Rough figures, taken from calculations and perturbed at random.

The complex binding energy (Cᵢ[+1] + Nᵢ[0] → (Cᵢ–Nᵢ)[+1], > 0 is attractive) obtained with approximate DFT (r2SCAN) for Cᵢ–Nᵢ in 4H-silicon carbide (remark: N_i can rearrange into a lower defect) is about 4.12 eV.
Note on B on Si's site next to P on Si's site in Si2N2O (Cmc21): complex binding energy (B_Si[-1] + P_Si[+1] → (B_Si–P_Si)[0], > 0 is attractive) with approximate hybrid DFT (HSE06) is 0.87 eV.
The approximate hybrid DFT (HSE06) data give the complex binding energy (p-type limit, EF = Ev, > 0 is attractive) for Ge on C's site next to S on C's site in C (Fd-3m) as -0.59 eV.
The entry for Ca_La–Hᵢ in rhombohedral perovskite lanthanum aluminum oxide records the approximate hybrid DFT (HSE06) complex binding energy (EF = Ev + Eg/2, > 0 is attractive) as about 0.45 eV.
